Estimates, from a fitted model

ML-estimated band gap [electronvolts]:
NaO8Te2Tm: 3.52
Sr3As0.03P2.97ClO8: 6.14
cubic Cd0.9Zn0.1Se (F-43m, No. 216): 1.77
Sr2Pt(OH)8: 3.06
BaGa2O6Si: 5.17
CuGa0.88In0.12S2: 2.30
Zn0.83Cu0.17O: 2.79
La0.75Pr2.25ClS4: 2.59